Estimates, from a fitted model

Columns: ML-estimated bandgap [eV]; ML-estimated bulk modulus B [GPa]; ML-estimated thermal conductivity [W m⁻¹ K⁻¹]; ML-estimated formation enthalpy per atom [eV/atom]; ML-estimated melting temperature T_m [K]
CaInVO4 (No. 12): 1.81 150 4.15 -2.6 2000
Ca0.03ScCuS0.2O1.8: 3.36 130 2.77 -2.6 1800
Li0.91Zn0.2Ge1.8Ga0.09N3: 3.66 140 14.3 -0.51 1600
Al0.68Ga0.32As: 2.18 74 18.3 -0.54 1600
KNa2Nd0.75B0.25O3: 4.07 60 1.41 -2.3 1300
NaInGeS4: 2.98 24 1.60 -0.8 1000
LiNbSe2O7: 3.80 39 1.68 -1.7 1000
K3GdSb2S8: 2.07 21 0.89 -1.1 970
Nb0.4Ta1.6Tl4S11: 1.66 22 0.66 -0.59 910
BiOCl0.13Br0.87 (No. 129): 2.75 45 0.88 -1.2 880
CdInSbSe (R3m): 0.65 48 3.51 -0.40 1100
Al2ZnS2.8Te1.2: 3.32 47 2.66 -1.1 1500
SrGa2SnS6: 2.71 40 0.99 -1.1 1200
Tl4As2S5: 1.85 20 0.52 -0.31 610
Na0.1Li0.9VO3: 2.92 42 2.45 -2.4 870
RbPd2F5: 2.42 45 2.21 -1.9 1000
GeLi2Te3: 0.78 23 1.63 -0.60 770
Y2SnSe5: 0.85 67 1.06 -1.5 1500
In2Ag2SnSe6: 1.30 33 0.61 -0.45 990
CsPb0.18Sn0.82I3 (No. 62): 1.27 14 0.275 -1.0 730
Ca0.9Mg0.1F2: 11.23 80 5.1 -4.2 1500
SeI4: 1.20 10 0.62 0.03 380
Al0.89Ga0.11As0.56Sb0.44: 1.57 66 9.9 -0.42 1400
CsIO6Si: 4.13 50 2.47 -1.6 1100